Cs6KRb3NaBr11 (space group Cmcm, orthorhombic)
functional: ML-r²SCAN+rVV10
ρ: 3.58 g cm⁻³

Cs<sub>4</sub>Os<sub>2</sub>OCl<sub>10</sub> (space group I4/mmm)
functional: ML-r²SCAN+rVV10
ρ: 4.46 g cm⁻³

Sc<sub>8</sub>V<sub>9</sub>NiAgS<sub>2</sub>O<sub>21</sub> (space group P1)
functional: ML-r2SCAN meta-GGA
ρ: 4.72 g cm⁻³

Sc5Ir4Pd (space group P4/mmm)
functional: ML-r2SCAN meta-GGA
ρ: 10.8 g cm⁻³

CuCo<sub>5</sub>Te<sub>8</sub> (copper cobalt telluride) (space group F-43m)
functional: ML-r2SCAN meta-GGA
ρ: 7.50 g cm⁻³

K<sub>2</sub>Y<sub>2</sub>NpS<sub>6</sub> (potassium yttrium neptunium sulfide) (space group C2/m)
functional: ML-r²SCAN+rVV10
ρ: 3.73 g cm⁻³

Mg<sub>3</sub>Sc<sub>3</sub>Pd<sub>10</sub>Pt<sub>4</sub> intermetallic (space group P-62m)
functional: ML-r2SCAN meta-GGA
ρ: 10.7 g cm⁻³

Ta3Mo3Co2B (space group P-62m)
functional: ML-r2SCAN meta-GGA
ρ: 12.7 g cm⁻³